A fitted model's guesses

With ML-r²SCAN+rVV10, we obtain for Zr2IrSi (space group P2_1/m) an incompressibility of 166 GPa. Calculations on TiIrIn (space group C2/m) with ML-r2SCAN meta-GGA yield an incompressibility of 146 GPa. With ML-r2SCAN meta-GGA, we obtain for Ca5Ga2O3N2 (space group I4/mmm) an incompressibility of 101 GPa. With ML-r2SCAN meta-GGA, we obtain for RbNaTiO3 (space group Cmcm) an incompressibility of 64 GPa. Calculations on Er2CuAl3 (space group R-3m) with ML-r2SCAN meta-GGA yield an incompressibility of 91 GPa. Calculations on InRb2S4Eu (space group C2/m) with ML-r²SCAN+rVV10 yield an incompressibility of 34 GPa. Calculations on K5Hg3F12 (space group P-62m) with ML-r2SCAN meta-GGA yield an incompressibility of 40 GPa. With ML-r2SCAN meta-GGA, we obtain for thallium(III) sulfide (space group C2/c) an incompressibility of 22 GPa. Calculations on Os3Sn7 (space group Im-3m) with ML-r2SCAN meta-GGA yield an incompressibility of 129 GPa. Calculations on Ni3Zn2Ge8 (space group Cmmm) with ML-r2SCAN meta-GGA yield an incompressibility of 103 GPa. Calculations on SiB2O5 (space group Cmc2_1) with ML-r2SCAN meta-GGA yield an incompressibility of 170 GPa. Calculations on La6Mn2Al9Ag3 (space group P-6m2) with ML-r2SCAN meta-GGA yield an incompressibility of 66 GPa. Calculations on La2PdIr4Si3 (space group P-4m2) with ML-r2SCAN meta-GGA yield an incompressibility of 178 GPa. Calculations on Sc5NbW3C8 (space group P-3m1) with ML-r2SCAN meta-GGA yield an incompressibility of 231 GPa. With ML-r2SCAN meta-GGA, we obtain for BaIrSn5 (space group Pba2) an incompressibility of 56 GPa. Calculations on Ba9Ca17SnO27 (space group P3m1) with ML-r2SCAN meta-GGA yield an incompressibility of 93 GPa.